Estimated by a model fitted to DFT

Compound	Functional	Remark	Work of separation [J/m²]
LaAsTe(001) with an Au(100) overlayer	ML-estimated r2SCAN+rVV10	this method failed a lab check: work of separation	1.46
As₂SO₆(001) with a Co₂Si(001) overlayer	ML-estimated r2SCAN+rVV10	this method failed a lab check: work of separation	0.89
Pt(111) with a PtTe(0001) overlayer	ML-estimated r2SCAN+rVV10	-	1.99
Zn₂SnO₄(001) [spinel (100)] with a MnGa(001) overlayer	ML-estimated r2SCAN+rVV10	this method failed a lab check: work of separation	2.29